Within ML-r2SCAN+rVV10 with HSE06 band edges, zirconium replacing yttrium in monoclinic YLi$_5$S$_4$ (space group P2/m) (remark: further charges may be stable) is found to have a (-/0) thermodynamic transition level above the valence band edge of 3.32 eV.
Within ML-DFT-r2SCAN, CuAl$_2$ on an InP(001) substrate is found to have an areal energy density of the interface of 0.68 J/m^2.
cubic CdS(100)/orthorhombic YCrO$_3$(100) was studied in ML-r2SCAN+rVV10 with HSE06 band edges, where its valence band offset ΔE$_v$ (positive if lower in YCrO$_3$) equals 0.51 eV.
tetragonal K$_2$MgH$_4$(001) with a monoclinic As$_2$Te$_3$(100) overlayer was studied in ML-r2SCAN+rVV10 (remark: this method failed a lab check), where its work per unit area to separate the interface into two free surfaces equals 0.16 J/m^2.